Estimated by a model fitted to DFT

## fcc Pb(110) grown on orthorhombic Cr3C2(001)
ML-predicted r²SCAN+rVV10 results
interfacial work of separation: 2.14 J m⁻²